| crystal | functional | remark | ΔEv (film relative to the substrate) [eV] |
|---|---|---|---|
| rhombohedral TiNb3O6(10-11) grown on cubic SrF2(110) | ML-r2SCAN+rVV10 with HSE06 band edges | - | 5.30 |
| Fm-3m BaO(100) on C2/m Gd3BiO3(001) | ML-r2SCAN+rVV10 with HSE06 band edges | 4f levels left out | -3.60 |
| orthorhombic Sc2Te3(001) grown on cubic KBr(100) | ML-r2SCAN+rVV10 with HSE06 band edges | - | 3.18 |
| F-43m CdTe(110) on I4/mmm Bi2O2Se(101) | ML-r2SCAN+rVV10 with HSE06 band edges | - | 0.36 |
| trigonal SnS2(0001) grown on orthorhombic Sb2Se3(101) | ML-r2SCAN+rVV10 with HSE06 band edges | - | -1.39 |
| rhombohedral MgTiO3(01-12) grown on HfO2(001) [Pbca], lattice match 3 | ML-r2SCAN+rVV10 with HSE06 band edges | - | -0.04 |
| R-3m RbDyS2(10-14) on C2/m Zn2V2O7(021) | ML-r2SCAN+rVV10 with HSE06 band edges | 4f levels left out | 2.39 |
| orthorhombic Sr2SnS4(010) grown on ferroelectric orthorhombic ZrO2(100), lattice match 2 | ML-r2SCAN+rVV10 with HSE06 band edges | - | 2.19 |